# Machine-learning estimates for real and hypothetical materials (not simulated directly)

ML-r2SCAN+U gives MoNi2CrO8 (010) (P2/c) a VBM depth below vacuum of 6.9 eV.
ML-r2SCAN gives non-crystalline Co75Cu25 (remark: a learned potential made the glass; the modulus is about 15% above a fully relaxed glass's) an E-modulus of 137 GPa.